Output of a DFT surrogate (not first-principles results)

## KIn(SeO3)2 (space group P213), Nd on K's site
ML-DFT-HSE06 results
remark: further charges may be stable; 4f levels left out
acceptor ionization energy (0/−): 4.30 eV

## FeGa35N36 (space group P3m1), S on Fe's site
ML-DFT-HSE06 results
remark: further charges may be stable
acceptor ionization energy (0/−): 2.70 eV

## La2Li9As5 (space group P21/m), Cr dopant on a La site (Cr_La)
ML-r2SCAN with HSE06 band edges results
remark: further charges may be stable
acceptor ionization energy (0/−): 0.38 eV

## Tl2SrTe4 (space group Fddd), Te-on-Tl antisite defect (Te_Tl)
ML-r2SCAN+rVV10 with HSE06 band edges results
remark: further charges may be stable
acceptor ionization energy (0/−): 0.65 eV